These notes report only estimates from a machine-learned model of what the named methods would give, not calculations or measurements. Some random noise has been added.

If ML-r2SCAN is used for one Mo atom in an interstitial position at the interface between amorphous Ta0.9Nb0.1O2.5 and Si(001) (remark: an idealized interface; a learned potential made the glass), the resulting interface segregation energy (referenced to the dopant inside the semiconductor, negative if the best interface site attracts it) is 0.2 eV.
With ML-r2SCAN, the segregation energy for a single O interstitial at the boundary between Si(110) and a film of Pt (remark: an idealized interface) is -1.0 eV.
With exchange and correlation described by ML-r2SCAN, the segregation energy (best interface site versus semiconductor bulk, negative values favour pile-up) for Ti3Sb on Si(001) with Te on the Si sublattice at the interface (remark: an idealized interface) is -1.9 eV.
Question: For the P_Si substitutional defect located at the Si(110)/La boundary (remark: an idealized interface), what is the best-site segregation energy (interface minus semiconductor interior) in ML-r2SCAN? Answer: -1.9 eV.
Within ML-r2SCAN, the best-site segregation energy for an interstitial Cl atom at the buried interface of Ti-covered Si(110) (remark: an idealized interface) comes to -4.7 eV.
Density functional theory with ML-r2SCAN puts the best-site segregation energy (interface minus semiconductor interior) for the Zn-on-Ge substitution where Zr2Si meets Ge(001) (remark: an idealized interface) at about -1.3 eV.
Q: What is the ML-r2SCAN bulk-to-interface segregation energy for Cu at an interstitial site at the interface of Eu on Si(001) (remark: an idealized interface)? A: -3.5 eV.
For a substitutional Zn atom where V2B3 meets Si(001) (remark: an idealized interface), we find the ML-r2SCAN bulk-to-interface transfer energy (dopant energy at the best interface site minus that in the semiconductor) to be about -2.2 eV.
The table lists the ML-r2SCAN interface segregation energy (lowest-energy interface site minus semiconductor bulk site) for an extra vanadium atom between lattice sites located at the Si(110)/Al (fcc) boundary (remark: an idealized interface) as -2.80 eV.
For the bulk-to-interface transfer energy (dopant energy at the best interface site minus that in the semiconductor) for an interstitial Pt atom at the boundary between SiGe(001) and a film of YSn3 (relaxed from COD 4343790) (remark: an idealized interface), the ML-r2SCAN value is -3.07 eV.
For a single Al atom replacing Ge at the interface of Ge(110) with an overlayer of TaSi2 (CrSi2 type) (remark: an idealized interface), the interfacial dopant segregation energy expected from ML-r2SCAN is -0.23 eV.
In this work, the interface segregation energy (referenced to the dopant inside the semiconductor, negative if the best interface site attracts it) for an extra Ta atom between lattice sites at the plane of contact between Ga (α-gallium) and Si(111) (remark: an idealized interface) at the ML-r2SCAN level is -2.7 eV.
Density functional theory with ML-r2SCAN puts the dopant segregation energy for interstitial Cl at the SiGe(110) face beneath a layer of NbSi2 (CrSi2 type) (remark: an idealized interface) at -3.48 eV.
In the ML-r2SCAN description of one Zr atom in an interstitial position at the junction of Fe (bcc) and Ge(110) (remark: an idealized interface), the segregation energy (negative when the best interface site is more stable than a site inside the semiconductor) is -2.69 eV.
Method: ML-r2SCAN; property: segregation energy per atom (most stable interface position minus a position inside the semiconductor); structure: an extra C atom between lattice sites sitting between the Ca5Ge3 (relaxed from COD 1525750) film and the Si(001) surface (remark: an idealized interface); value: -2.6 eV.
Property: segregation energy (minimum dopant energy over interface sites minus its energy within the semiconductor); system: the Ru (hcp)/SiGe(001) interface with Ni at an interstitial site (remark: an idealized interface); ML-r2SCAN value: -1.5 eV.
The ML-r2SCAN functional places the bulk-to-interface transfer energy (dopant energy at the best interface site minus that in the semiconductor) for C49-TiSi2 on Ge(111) with an extra Pt atom between lattice sites at the interface (remark: an idealized interface) at about -2.0 eV.
